Neural-network predictions for real and hypothetical materials:

Formula; Space group; Functional; Remark; Result
Ti2Ga3 on AlGaN2(0001); -; ML-DFT-r2SCAN; -; γ_int 0.56 J m-2
Mg2BeSe3; Cmc21; ML-DFT-r2SCAN; -; ε_∞ (r2SCAN) 4.70
amorphous Si44Ag33Bi23; -; ML-r²SCAN+rVV10; a learned potential made the glass; E_form 0.27 eV/atom
W16Se21S3; R3m; ML-DFT-r2SCAN; -; shear modulus 43.2 GPa
amorphous germanium-tellurium-selenium (13 at.% Ge, 63 at.% Te and 24 at.% Se); -; ML-r²SCAN+rVV10; a learned potential made the glass; density 5.23 g cm⁻³
Pd(111) on cuprite-type Cu2O(111); -; ML-r²SCAN+rVV10 with HSE06 band edges; -; electron injection barrier 1.14 eV
monoclinic PuNpLi2S4; P2/m, monoclinic; ML-DFT-r2SCAN; -; hole effective mass 1.06 m_e
bilayer SiP; -; ML-r²SCAN+rVV10; this method failed a lab check; work of separation W_sep 0.255 J m-2